Rough figures, taken from calculations and perturbed at random

approximate r2SCAN predicts that the interstitial O atom in charge state -2 in SiC (4H) has an activation energy for migration (within the (0 0 1) plane) of 3.17 eV.
approximate HSE06 gives a single Ga atom replacing Al next to substitutional C on the Al site in alpha-Al2O3 in R-3c (remark: C_Al–Ga_Al(-4) has rearranged away from the named sites; the host may rearrange around C_Al–Ga_Al(-4); C_Al–Ga_Al(-4) may not be converged; the host may rearrange around C_Al(-3)) a reaction energy gain for C_Al(-3) + Ga_Al(-1) → C_Al–Ga_Al(-4) of 1.95 eV.
approximate HSE06 predicts that a complex of B substituting for Si and a C_O substitution in α-quartz SiO2 (remark: B_Si–C_O(-3) has rearranged away from the named sites; B_Si–C_O(-3) may not be converged) has a -2/-3 level, VBM-referenced of 6.04 eV.
approximate r2SCAN gives mobile interstitial Na in the +1 charge state in La2O3 in P-3m1 (hexagonal) an energy barrier for diffusion (excluding formation) (within the (0 0 1) plane) of 1.52 eV.
approximate HSE06 predicts that the B_Si-Cu_i pair in silicon has a binding energy, neutral complex from neutral partners of 1.4 eV.
approximate HSE06 predicts that Hf on the Y site beside Hf on the Y site in bixbyite Y2O3 (remark: at or just beyond a band edge in HSE06) has a transition level above valence band (-1/-2) of 5.53 eV.
approximate HSE06 gives N on O's site next to N on O's site in monoclinic ZrO2 in P21/c (remark: N_O–N_O(+6) may not be converged) a defect-pair binding energy for N_O(+2) + N_O(+4) → N_O–N_O(+6) of 1.65 eV.
approximate HSE06 predicts that the Mn_Ga substitutional defect in the first coordination shell of B occupying one Ga site in hexagonal GaN has a binding energy with pair and constituents neutral of -0.15 eV.